Calculated results with some random noise added

| formula | case | method | remark | E_mig along [1 0 0] [eV] |
|---|---|---|---|---|
| polar orthorhombic HfO2 | diffusion of the S_O-Va_O complex, q=0 | approximate r²SCAN | At the highest saddle the closed shell isn't the lowest electronic state | 2.84 |